Properties predicted by machine learning for materials that may not exist (not calculations)

Calculations on Nb3Sb on InP(001) with ML-r2SCAN meta-GGA yield an interfacial energy σ of 0.2 J m⁻².